Mg2MnO4 (P4122) by ML-r²SCANh => max. atomic moment 2.6 μB
NaTa3O8 (Ibam) by ML-r²SCAN => estimated V(∂Eg^dir/∂V) -2.3 eV